# Machine-learning estimates for known or invented materials (not calculations)

Task: estimate the ML-r²SCAN+rVV10 with HSE06 band edges result for BaSnO₃(110) (Pm-3m) covered by In(101) (I4/mmm) (remark: this method failed a lab check).
Answer: electron barrier height -0.45 eV

Task: estimate the ML-r²SCAN+rVV10 result for Li₃S₈VZn₄ (space group P-4).
Answer: modulus of rigidity 19.7 GPa